* HfIn5La3O14 [No. 150]: ML-r2SCAN meta-GGA largest shear d 7.8 pC/N